Mg2MnHfO6 in P21/c was studied in ML-r2SCAN+U, where its effective mass of holes equals 3.7 m_0.

Within ML-HSE06 + spin-orbit coupling, the junction between In0.375Ga0.625P and Cd0.375Mg0.625S (substrate: InSb(001)) (remark: this method failed a lab check) is found to have a barrier height for electrons going from In0.375Ga0.625P to Cd0.375Mg0.625S of 0.57 eV.

Within ML-r2SCAN0, LiBeBO3 in P-1 (remark: without LO-TO splitting) is found to have a highest Γ-point phonon frequency of 1421 cm-1.

Within ML-r2SCAN+rVV10, Rb2MnGeS4 in Fddd is found to have an effective mass of electrons of 2.29 m_0.

Paired Ga-on-V and V-on-Ga antisites in full-Heusler Co2VGa (charge: 0) was studied in ML-r²SCAN, where its formation energy of a close antisite pair equals 1.38 eV.

La3SbPO in P21/m was studied in ML-r²SCAN, where its incompressibility equals 59 GPa.

Within ML-r2SCAN+rVV10, glassy SiTiLaOx (Si:Ti:La = 44:40:16) (remark: a learned potential made the glass) is found to have a formation energy of -3.23 eV atom⁻¹.

Within ML-r2SCAN+rVV10, the BAs(110)–Sn(100) interface (remark: this method failed a lab check) is found to have a W_sep of 1.08 J/m².